CsPbCl₃ (100)/SmSI (0001) stack
functional: ML-r²SCAN+rVV10 with HSE06 band edges
remark: 4f levels left out
valence-band edge of CsPbCl₃ above that of SmSI: 1.8 eV

Ti₃AlC₂ (0001)/Ge₄As₂Te₇ (0001)
functional: ML-r²SCAN+rVV10 with HSE06 band edges
remark: this method failed a lab check
n-type Schottky barrier: -0.1 eV

hafnium(IV) chloride (Pca2₁, no. 29)
functional: ML-r²SCAN+rVV10
effective mass (holes): 5 m₀

Pm-3m TiTc(111) on Pm-3m SrTiO3(110)
functional: ML-r²SCAN+rVV10 with HSE06 band edges
remark: this method failed a lab check
n-type Schottky barrier: 0.2 eV

AmOBr₃ (C2/m, no. 12)
functional: ML-r²SCAN+rVV10
plasma frequency ω_p: 1.4 eV

Gd₅As₂O₁₀I (C2/m, no. 12)
functional: ML-r2SCAN
effective mass (holes): 5 m₀

Fe₂Ge₂O₇ (Fd3̄m, no. 227)
functional: ML-r²SCAN and HSE06
static dielectric constant κ: 28

CoZn₃Ti₉Ta₅ (Imm2, no. 44)
functional: ML-r2SCAN
formation enthalpy: -0.1 eV per atom

Hg₂Sr₂P₂Te (R3̄m, no. 166)
functional: ML-evGW0
estimated energy gap: 1.0 eV

amorphous Ge61Lu39 oxynitride with 14% N
functional: ML-r²SCAN+rVV10
remark: a learned potential made the glass
E_form: -2.3 eV per atom

SrLaAgTe2S (Cmcm), Sr vacancy, in the growth that favours it most
functional: ML-r²SCAN+rVV10 with HSE06 band edges
remark: further charges may be stable
midgap formation energy: 1.2 eV

U6Ni (I4/mcm), (112) surface
functional: ML-r2SCAN
work function: 3.5 eV

BaGeO3 (Pm-3m), Ba migration by the interstitial mechanism, charge: 2, path: the easiest
functional: ML-r²SCAN on a learned potential's paths
diffusion energy barrier: 0.6 eV

Tl(0001) on LaInO3(100) (orthorhombic perovskite structure)
functional: ML-r²SCAN+rVV10
remark: this method failed a lab check
W_sep: 0.7 J/m2

Gd₃B₂O₉H₃ (Cc, no. 9), B_Gd defect
functional: ML-HSE06
remark: further charges may be stable
charge-state transition level (0/-1) referenced to the VBM: 5.1 eV

TeI₂ bilayer
functional: ML-r²SCAN+rVV10
remark: this method failed a lab check
work of separation W_sep: 0.22 J/m2

Mn2CuO5 (Cmcm)
functional: ML-r²SCAN+U
bulk modulus B_0: 178 GPa

Ga₀.₃₇₅In₀.₆₂₅As/GaSb₀.₃₁₂₅As₀.₆₈₇₅ on a (001) InP substrate
functional: ML-HSE06 with spin–orbit coupling
remark: this method failed a lab check
conduction-band edge of GaAs₀.₆₈₇₅Sb₀.₃₁₂₅ above that of In₀.₆₂₅Ga₀.₃₇₅As: 0.4 eV

Ga3AlN4 (P63cm), temperature: 300
functional: ML-r2SCAN
mean κ_lat at room temperature with no phonon–isotope scattering (r2SCAN phonon BTE): 164 W m⁻¹ K⁻¹

CrFeY₂O₆(010) (P2₁/c, no. 14)
functional: ML-r²SCAN+U
valence band maximum below the vacuum level: 5.4 eV

TiNbRh₂ (P4/mmm, no. 123)
functional: ML-r2SCAN
estimated energy gap: 0.0 eV

RbGaCl4 (P21/c)
functional: ML-r²SCAN+rVV10
remark: without LO-TO splitting
ω_max(Γ): 389 1/cm

Si₀.₉La₀.₁O₀.₄₃N₁.₀₁ gate dielectric on GaN
functional: ML-r²SCAN with hybrid band edges
remark: a learned potential made the glass; this method failed a lab check
conduction band discontinuity (Si₀.₉La₀.₁O₀.₄₃N₁.₀₁ relative to GaN): 2.4 eV

strontium yttrium niobate (P2₁/c, no. 14)
functional: ML-r2SCAN
mean κ_lat at room temperature with no phonon–isotope scattering (r2SCAN phonon BTE): 2.9 W m⁻¹ K⁻¹

Pt₂BaO₅ (Fmmm, no. 69)
functional: ML-r²SCAN+D4
static dielectric constant κ: 11

Al₃SbP₂O₁₂ (P2₁/c, no. 14)
functional: ML-r²SCAN, quasi-harmonic to first order
average linear CTE at room temperature (r2SCAN): 4 ppm/K

U₂SrNa₂O₇(101) (I4/mmm, no. 139), from the bulk band edges
functional: ML-r2SCAN
valence band maximum below the vacuum level: 3.6 eV

Cu₃Ni₂Ca(202̄1) (P6/mmm, no. 191)
functional: an ML model of the study of adsorption in HSE06 (starting from r²SCAN's structures)
energy of hydrogen adsorption with the Heyd–Scuseria–Ernzerhof (HSE06) functional: -0.8 eV

U₂Li₇KS₁₀ (C2/c, no. 15)
functional: ML-r2SCAN
estimated energy gap: 1.2 eV

Pt₃La₃Sb₄ (I4̄3d, no. 220)
functional: ML-r²SCAN+rVV10
shear modulus μ: 35 GPa

amorphous Se84Y16 oxide
functional: ML-r2SCAN
remark: a learned potential made the glass
estimated E_gap (incl. tail states): 3.2 eV

Ti2Fe8SnO18 (P3)
functional: ML-HSE06
estimated energy gap: 3.3 eV